Approximate values: calculated results with some random noise added.

In the case of the O-doped Σ3(112) Mo grain boundary (2-fold supercell, one O in interstice 2, one substituting for Mo at the compact site), the mean segregation energy ΔE_seg per point defect from approximate LDA (Quantum ESPRESSO, on a learned potential's structure) is about -1.4 eV.
At the approximate DFT-HSE06 level, the metastable (1-/0) level relative to the valence band maximum for Ca on Al's site next to interstitial Cu in alpha-Al2O3 (R-3c) is about 8.00 eV.
This section concerns a substitutional B dopant neighboring a substitutional Ga dopant (BSi–GaSi) in diamond cubic Si (Fd-3m), whose lowest energy found at a separation of 4.52 Å relative to the nearest-neighbor pair (charge state -2) in approximate DFT-r2SCAN is -0.15 eV.
Based on approximate DFT-r2SCAN, the segregation energy at the most favourable site for W solute in Co at 800 K is estimated at about -0.7 eV.
For the ΔE_seg (bulk reference) for the aluminum interstitial at site 1 (1 Ti, 2 Ge and 2 Si neighbours) in an amorphous Ti0.50(Si,Ge)0.50 contact layer on Si0.5Ge0.5 (sample 12), the approximate r2SCAN (VASP, relaxed) value is about -0.22 eV.
Approximate DFT-r2SCAN puts the E_m along [1 2 -1] for Fe interstitial migration in rhombohedral AlLaO3 (triply positive, unpaired electrons: 3) at 2.27 eV.
